Surrogate-model predictions

| Crystal | Symmetry | Case | Theory | Remark | Result |
|---|---|---|---|---|---|
| Ge | - | Fe–Li complex (Fe_i–Li_i) | ML-estimated hybrid DFT (HSE06) | shallow levels aren't counted | transition level ε(2+/+) measured from the VBM 0.18 eV |
| alpha-Al2O3 | R-3c, no. 167 | Zr–Li complex (Zr_Al–Li_i) | estimated hybrid DFT (HSE06) | shallow levels aren't counted | transition level ε(0/-) measured from the VBM 7.26 eV |
| m-ZrO2 | - | Ge–C complex (Ge_Zr–C_i) | ML-estimated hybrid DFT (HSE06) | shallow levels aren't counted | transition level ε(0/2-) measured from the VBM 3.66 eV |
| baddeleyite-type HfO2 | - | As–Ti complex (AsHf–TiHf) | estimated hybrid DFT (HSE06) | shallow levels aren't counted | transition level ε(2+/+) measured from the VBM 0.3 eV |
| β-Ga2O3 | - | Cu–vacancy complex (CuGa–VGa) | surrogate hybrid DFT (HSE06) | shallow levels aren't counted | transition level ε(0/-) measured from the VBM 1.65 eV |
| MgO | Fm-3m | interstitial Li next to interstitial N | surrogate hybrid DFT (HSE06) | shallow levels aren't counted | transition level ε(+/0) measured from the VBM 2.55 eV |
| HfSiO4 | I41/amd | Ge on Hf's site next to Ti on Hf's site | ML-hybrid DFT (HSE06) | shallow levels aren't counted | transition level ε(-/3-) measured from the VBM 5.09 eV |
| α-quartz SiO2 | - | C–vacancy complex (CO–VSi) | ML-hybrid DFT (HSE06) | shallow levels aren't counted | transition level ε(2+/+) measured from the VBM 3.52 eV |
| diamond (C) | - | Al–Cu complex (Al_C–Cu_i) | estimated hybrid DFT (HSE06) | shallow levels aren't counted | transition level ε(+/0) measured from the VBM 0.36 eV |
| α-quartz GeO2 | - | Si–W complex (SiGe–WGe) | ML-predicted hybrid DFT (HSE06) | shallow levels aren't counted | transition level ε(2+/+) measured from the VBM 2.83 eV |
| monoclinic HfZrO4 | Pc, no. 7 | Ta–H complex (Ta_Zr–H_i), compositionally ordered alloy | ML-hybrid DFT (HSE06) | shallow levels aren't counted | transition level ε(0/-) measured from the VBM 4.81 eV |
| zinc-blende BAs | - | F–Si complex (FAs–SiB) | estimated hybrid DFT (HSE06) | shallow levels aren't counted | transition level ε(2+/+) measured from the VBM 0.01 eV |